These calculated values have been blurred a little, so none is exact.

With approximate r2SCAN with HSE06 band edges, the Ec − EF at the interface for Si (100) covered by CoSi2, with segregated B (remark: this method failed its lab check) is 0.5 eV.
Approximate r2SCAN+rVV10 with HSE06 band edges Ec − EF at the interface for Cmcm Y3Ge4(001) on R-3m B6P(01-12) (remark: this method failed a lab check: a barrier's change between two metals on one substrate): 1.55 eV.
The approximate r2SCAN with HSE06 band edges Ec − EF at the interface for BP (001) covered by SrGe (remark: this method failed its lab check) is about 1.1 eV.
The table lists the approximate r2SCAN+rVV10 with HSE06 band edges Ec − EF at the interface for cubic VN (100) on top of hexagonal WSe2 (0001) (remark: this method failed a lab check: a barrier's change between two metals on one substrate) as 0.15 eV.
Here the Ec − EF at the interface for the ScN (001)–TiN (001) interface is given by approximate r2SCAN+rVV10 with HSE06 band edges as about -0.28 eV.
